Estimated by a model fitted to DFT

Cmcm ZrGe$_2$(010)/P6$_3$/mcm Zr$_5$Al$_3$C(10-10) junction / ML-r2SCAN+rVV10 / work of separation: 3.3 J/m²
R-3 Mo$_3$Te$_4$(01-12)/Pm-3m BaZrO$_3$(110) junction / ML-r2SCAN+rVV10 (remark: this method failed a lab check: work of separation) / work of separation: 0.6 J/m²
P-3m1 SrMg$_2$N$_2$(10-11)/R-3m BaGeF$_6$(10-10) junction / ML-r2SCAN+rVV10 / work of separation: 0.5 J/m²
Fm-3m HfN(100)/Cmcm YGe$_3$(010) junction / ML-r2SCAN+rVV10 / work of separation: 2.6 J/m²
Pmmn Ag$_3$Sn(001)/P6$_3$/mmc Hf$_3$Al$_3$C$_5$(0001) junction / ML-r2SCAN+rVV10 / work of separation: 2.2 J/m²
I4/mcm Mo$_5$Si$_3$(100)/Pm-3m YZn(100) junction / ML-r2SCAN+rVV10 / work of separation: 3.5 J/m²
I4$_1$md NbP(101)/P2$_1$/c Pt$_5$Se$_4$(001) junction / ML-r2SCAN+rVV10 / work of separation: 1.8 J/m²
P6$_3$/mmc NbSe$_2$(0001)/Pa-3 PtAs$_2$(110) junction / ML-r2SCAN+rVV10 (remark: this method failed a lab check: work of separation) / work of separation: 0.7 J/m²
P6$_3$/mmc Ho(10-10)/P6$_3$/mmc Hf(0001) junction / ML-r2SCAN+rVV10 / work of separation: 3 J/m²
Pa-3 MgSe$_2$(110)/Fm-3m Mg$_2$Sn(110) junction / ML-r2SCAN+rVV10 / work of separation: 1.6 J/m²
P-6m2 WN(10-10)/Fm-3m PbS(100) junction / ML-r2SCAN+rVV10 (remark: this method failed a lab check: work of separation) / work of separation: 0.8 J/m²
Pnma Pt$_3$Ge$_2$(101)/Pbam Y$_4$C$_5$(110) junction / ML-r2SCAN+rVV10 / work of separation: 2.4 J/m²
Im-3m W(110) on P2/c InTaO4(010) / ML-r2SCAN+rVV10 (remark: this method failed a lab check: work of separation) / work of separation: 2.1 J/m²
Pnma NiSi(001)/Im-3m Li(110) junction / ML-r2SCAN+rVV10 / work of separation: 2.5 J/m²
P6$_3$/mmc Ru(0001)/R-3m CaCN$_2$(11-20) junction / ML-r2SCAN+rVV10 (remark: this method failed a lab check: work of separation) / work of separation: 1.1 J/m²
Im-3m Na(111)/P6$_3$mc AlN(10-10) junction / ML-r2SCAN+rVV10 (remark: this method failed a lab check: work of separation) / work of separation: 1.1 J/m²